Neural-network predictions for real and hypothetical materials (not calculations).

formula  space group  case  functional  remark  result
Y8Sn3MoSeS5  R-3m  -  ML-r2SCAN+rVV10  -  plasma frequency 2.50 eV
CoVO4  C2/m  -  ML-r2SCAN+U+rVV10  -  K$_{0}$ 183 GPa
CuLa$_{2}$OSn$_{2}$(01$\bar{2}$) surface  P1  -  ML-r2SCAN  -  electron work function 3.41 eV
Tl(0001) on HfSi2(111) (C49 structure)  -  -  ML-r2SCAN+rVV10  this method failed a lab check  ideal work of separation 1.08 J/m2
a-ZrO$_{2}$ with a crystalline NbTc overlayer, with 4.5 interfacial O atoms per nm²  -  -  ML-r2SCAN  a learned potential made the glass; this method failed a lab check  effective workfunction Φ$_{eff}$ 4.04 eV
InSe (indium monoselenide)  P6$_{3}$/mmc  $\mathrm{Au_{In}}$  an ML model of the study of a defect (r2SCAN+rVV10, against HSE06's band edges)  further charges may be stable  E$_{f}$(defect) at E$_{F}$ = (E$_{V}$ + E$_{C}$)/2 for the most favorable chemical potentials 1.57 eV
Ac$_{3}$IO$_{4}$  P4/mmm  -  ML-r2SCAN  -  predicted bandgap 3.30 eV
a-SiO$_{2}$/a-HfO$_{2}$ interface with Rb–Tm oxide interlayer (cation ratio 75:25)  -  -  ML-r2SCAN  a learned potential made the glass; this method failed a lab check; the HfO2 is largely crystalline  ΔVt -1.702 V